Estimated by a model fitted to DFT

| Compound | Functional | Remark | Work of separation [J/m²] |
|---|---|---|---|
| LiGa(110)/CaS(100) junction | ML-estimated r2SCAN+rVV10 | this method failed a lab check: work of separation | 0.5 |
| Ti(0001)/IrSi(011) junction | ML-estimated r2SCAN+rVV10 | - | 4.7 |